Estimates, from a fitted model

Columns: ML-estimated lattice thermal conductivity [W/(m K)]; ML-estimated θ_D [K]
Ca3GaSb3 1.29, 246
Cu$_{2}$LiAsSe$_{5}$ 1.43, 223
AsP$_{2}$Se 3.33, 208
CeSb$_{0.97}$Te$_{0.03}$Rh 2.42, 239
Na$_{2}$SnCdSe$_{4}$ 0.78, 175
Nd$_{3}$Pd$_{3}$Ga$_{4}$ 2.17, 224
Nb$_{0.8}$Co$_{0.7}$Ag$_{0.3}$Sb 2.42, 287
CsTmCdSe$_{3}$ 1.11, 162
Rb$_{2}$EuBe$_{2}$Bi$_{2}$As$_{3}$ 1.28, 172
Ir$_{0.536}$Y$_{0.134}$Se$_{2}$ 3.55, 228
hexagonal SbPt$_{3}$ (P6$_{3}$/mmc) 1.49, 199
MoNi$_{2}$Rh 14.0, 432
RuSi$_{0.09}$Sb$_{2}$Te$_{0.91}$ 1.41, 232
CeBi12Fe4 1.00, 165
SrPdN 6.0, 299
AgAs2 0.72, 215